Machine-learning estimates, not calculations

Within estimated r2SCAN, B substituting Zn and migrating via a Zn vacancy with charge -1 in zinc-blende ZnTe is found to have an energy barrier for diffusion (excluding formation) of 1.69 eV.
Within ML-estimated HSE06, the -1 state of interstitial P in germanium is found to have a migration energy of 0.66 eV.
F_O + V_O complex, q = +1 in TiO2 [P42/mnm] (rutile) was studied in ML-predicted r2SCAN, where its kinetic barrier to long-range diffusion equals 1.8 eV.
S atom at an interstitial site, q = -2 in zinc-blende GaP was studied in estimated r2SCAN, where its rate-limiting migration barrier equals 1.15 eV.
Within estimated r2SCAN, diffusing Fe interstitials in charge state +3 in SiC [P63mc] (4H) is found to have a kinetic barrier to long-range diffusion of 2.75 eV.
Within estimated r2SCAN, Se migration by the interstitial mechanism in Y2O3 [Ia-3] (bixbyite, charge 0) is found to have a migration barrier of 1.12 eV.
Interstitial Be atoms [0] in C [Fd-3m] (diamond-cubic) was studied in ML-HSE06, where its migration barrier equals 1.7 eV.
Within ML-r2SCAN, the Ge interstitial in charge state 0 in ZnS [F-43m] (zinc-blende) is found to have a migration barrier of 0.71 eV.
Br(i), q = +1 in GaSb [F-43m] (zinc-blende) was studied in ML-estimated r2SCAN, where its long-range migration barrier equals 0.97 eV.
Within surrogate r2SCAN, the Mn interstitial, q = +1 in HfO2 [P21/c] (monoclinic) is found to have a migration energy of 3.08 eV.
F_i in TiSi2 (C54) was studied in ML-predicted r2SCAN, where its long-range migration barrier equals 0.83 eV.
Vacancy-mediated Au_Ir (V_Ir partner) in Ir (fcc) was studied in ML-predicted r2SCAN, where its energy barrier for diffusion (excluding formation) equals 2.39 eV.
Within ML-r2SCAN, the As interstitial with charge -1 in Sc2O3 [Ia-3] (bixbyite) is found to have a long-range migration barrier of 1.41 eV.
Within ML-estimated r2SCAN, Ag in interstitial configuration in charge state 0 in Al2O3 (θ-phase) is found to have an activation energy for migration of 0.19 eV.
Ag(Rh) diffusing via V(Rh) in fcc Rh was studied in surrogate r2SCAN, where its hopping barrier for long-range diffusion equals 1.84 eV.
Within estimated r2SCAN, interstitial S diffusion in InP [F-43m] (zinc-blende, charge +2) is found to have a migration barrier of 1.23 eV.